A machine-learned model estimated all of the following values to approximate the stated functional; they are not calculations or measurements. Some random noise has been added.

For a system consisting of Br occupying one Si site as a nearest neighbour of one As atom in place of a host Si atom in SiGe (F-43m), the ML-HSE06 complex binding energy (sum of the two neutral formation energies minus that of the neutral pair) is 1.0 eV.
Applied to a dopant-vacancy complex of composition B2Si2V in germanium, ML-HSE06 gives the full dissociation energy (cost of separating the cluster into a vacancy and individual dopants, all neutral) as about 0.1 eV.
We consider the 1NN complex of an extra Na atom between lattice sites with the Hf-on-Ge substitution in SiGe, ordered as zinc blende (the real alloy is random), for which the ML-HSE06 binding energy (neutral pair relative to its separate neutral parts, positive if bound) is 1.2 eV.
ML-HSE06 predicts the binding energy (separated minus paired, all defects neutral) for the nearest-neighbour pair of W on the Si sublattice and Bi at a site normally held by Si in SiGe to be 1.1 eV.
Density functional theory with ML-HSE06 puts the binding energy (neutral pair relative to its separate neutral parts, positive if bound) for the O_i defect adjacent to the Ag_Ge substitutional defect in germanium at 0.12 eV.
Going by ML-HSE06, the trapping energy (energy released when the neutral cluster binds one more neutral interstitial) for the complex formed when the W interstitial joins a complex of one vacancy and two Sb on adjoining lattice sites in silicon should be 2.6 eV.
If ML-HSE06 is used for one Au atom in place of a host Si atom next to Y on the Si sublattice in SiGe (F-43m), the resulting neutral-pair binding energy (positive when the pair is more stable than its separate neutral parts) is 1.08 eV.
The ML-HSE06 trap binding energy (last interstitial only, all species neutral, positive if trapped) for interstitial Cu trapped by a complex of one vacancy and three Ge on adjoining lattice sites in silicon is about 3.6 eV.
For Hf on the Si sublattice as a nearest neighbour of one Au atom in place of a host Si atom in SiGe, we find the ML-HSE06 pair binding strength (energy by which the neutral pair lies below its separate neutral constituents) to be 1.0 eV.
The value we adopt for the ML-HSE06 binding energy (energy released when two neutral defects form a neutral pair) of a single Cr atom replacing Si next to one Mn atom in an interstitial position in SiGe (F-43m) is 2.0 eV.
Going by ML-HSE06, the pair binding strength (energy by which the neutral pair lies below its separate neutral constituents) for Ge (Fd-3m) containing a single Co atom replacing Ge and an interstitial Au atom as nearest neighbours should be 1.47 eV.
Evaluating the defect-pair binding energy for the nearest-neighbour configuration of Mg on the Ge sublattice and Zr on the Ge sublattice in germanium (remark: all defects neutral) with ML-HSE06 gives 1.5 eV.
